Estimated by a model fitted to DFT

cubic CdTe(110) grown on cubic CdF₂(110) by ML-predicted r²SCAN+rVV10 → work of separation 0.59 J/m²
P-6m2 WN(0001) on I4/mmm Gd2BiO2(001) by ML-predicted r²SCAN+rVV10 → work of separation 4.6 J/m²
tetragonal CuAu(110) grown on tetragonal ZrAl₃(101) by ML-predicted r²SCAN+rVV10 → work of separation 3.3 J/m²
Pm-3n V3Ge(111) on Pnma LaYO3(110) by ML-predicted r²SCAN+rVV10 (remark: this method failed a lab check: work of separation) → work of separation 2.07 J/m²
P63/mmc C(0001) on Pm-3m NbO(110) by ML-predicted r²SCAN+rVV10 → work of separation 0.53 J/m²
rhombohedral InF₃(101̄4) grown on orthorhombic Ta₃N₅(001) by ML-predicted r²SCAN+rVV10 → work of separation 1.73 J/m²
cubic ZrB₁₂(110) grown on tetragonal TiAl₃(112) by ML-predicted r²SCAN+rVV10 → work of separation 3.62 J/m²
hexagonal Pd₂Ge(101̄0) grown on β-Mn-type Mo₃Al₂C(100) by ML-predicted r²SCAN+rVV10 → work of separation 3.98 J/m²